{"formula": "LaRe3O12", "sg": "P63/m", "xc": "ML-r²SCAN+D4", "remark": "without LO-TO splitting", "maximum zone-center phonon frequency (no LO-TO splitting) [cm^-1]": 1058}